Estimated by a model fitted to DFT

Compound	Symmetry	System	Method	Remark	Result
beta-gallium(III) oxide	-	nearest-neighbor Mo_Ga–Mn_i pair	ML-estimated HSE06	-	complex binding energy for (Mo_Ga-Mn_i)^0 formed from Mo_Ga^0 + Mn_i^0 (energy cost of separating the pair) 0.5 eV
hexagonal silicon nitride	P63/m	C_i migration, β-phase, q = -2	ML-r²SCAN	-	migration barrier 1.02 eV
cubic indium(III) oxide	-	nearest-neighbor C_O–Li_i pair	ML-estimated HSE06	-	complex binding energy for (C_O-Li_i)^+1 formed from C_O^+2 + Li_i^+1 + 2 e⁻ (energy cost of separating the pair) 0.1 eV
monoclinic ZrO2	P21/c	I on O's site next to interstitial O	ML-HSE06	shallow levels aren't counted	charge-state transition level (−3/−1) referenced to the VBM 5.03 eV
indium(III) phosphide	-	Cr_i migration, q = +3	surrogate r²SCAN	-	migration barrier 1.46 eV
corundum (aluminum oxide)	-	nearest-neighbor K_i–Ni_i pair	estimated HSE06	shallow levels aren't counted	charge-state transition level (−1/0) referenced to the VBM 7.57 eV
germanium	-	nearest-neighbor Bi_Ge–N_Ge pair	surrogate HSE06	-	complex binding energy for (Bi_Ge-N_Ge)^0 formed from Bi_Ge^+1 + N_Ge^-1 (energy cost of separating the pair) 1.32 eV
tetragonal titania	I41/amd	Co_i migration, anatase, q = +2	ML-predicted r²SCAN	-	migration barrier 0.81 eV
hexagonal silicon carbide	P63mc	As_i migration, 4H, q = +3	ML-estimated r²SCAN	-	migration barrier 2.62 eV
InGaZnO4	P2/m	Ca on Ga's site next to Hf on In's site, an ordered alloy	estimated HSE06	shallow levels aren't counted	charge-state transition level (0/+1) referenced to the VBM 0.28 eV
tetragonal hafnium orthosilicate	I41/amd	nearest-neighbor Al_Hf–Al_Hf pair	ML-HSE06	shallow levels aren't counted	charge-state transition level (−2/0) under the CBM 5.73 eV
cubic zinc sulphide	F-43m	Y_i migration, zinc-blende, q = +1	ML-predicted r²SCAN	-	migration barrier 1.15 eV
aluminum nitride	-	nearest-neighbor C_N–In_Al pair	ML-HSE06	shallow levels aren't counted	charge-state transition level (0/+1) referenced to the VBM 0.67 eV
cubic scandia	Ia-3	nearest-neighbor Cl_O–F_i pair	ML-HSE06	shallow levels aren't counted	charge-state transition level (−1/0) referenced to the VBM 5.42 eV
α-quartz SiO2	P3221	Ba on Si's site next to interstitial Cu	ML-HSE06	shallow levels aren't counted	charge-state transition level (−3/−1) referenced to the VBM 7.44 eV
C-type yttria	-	nearest-neighbor W_Y–V_Y pair	ML-estimated HSE06	-	complex binding energy for (W_Y-V_Y)^0 formed from W_Y^+3 + V_Y^-3 (energy cost of separating the pair) 3.05 eV
cubic yttrium aluminum garnet	Ia-3d	B_i migration, garnet, q = -1	ML-estimated r²SCAN	-	migration barrier 1.32 eV
monoclinic hafnia	-	nearest-neighbor Cd_Hf–Sr_Hf pair	ML-estimated HSE06	-	complex binding energy for Fermi level in the middle of the gap (energy cost of separating the pair) -0.66 eV
rhombohedral perovskite LAO	-	nearest-neighbor Be_La–Ti_Al pair	ML-HSE06	shallow levels aren't counted	charge-state transition level (+1/+2) referenced to the VBM 0.43 eV
cubic calcium fluoride	Fm-3m	Hf_i migration, fluorite-type, q = +4	ML-estimated HSE06	-	migration barrier 2.87 eV
rutile SnO2	P42/mnm	Al on Sn's site next to Hf on Sn's site	ML-predicted HSE06	-	complex binding energy for (Al_Sn-Hf_Sn)^+1 formed from Al_Sn^+1 + Hf_Sn^0 (energy cost of separating the pair) 0.28 eV
molybdenite (molybdenum disulphide)	P63/mmc	nearest-neighbor N_S–Mn_i pair	ML-estimated HSE06	-	complex binding energy for (N_S-Mn_i)^0 formed from N_S^-1 + Mn_i^+1 (energy cost of separating the pair) 1.13 eV
zinc telluride	-	nearest-neighbor F_Te–La_Zn pair	ML-estimated HSE06	shallow levels aren't counted	charge-state transition level (0/+2) under the CBM 1.14 eV
zinc(II) selenide	-	nearest-neighbor Cu_Zn–La_Zn pair	ML-HSE06	-	complex binding energy for Fermi level at the conduction band minimum (energy cost of separating the pair) 0.48 eV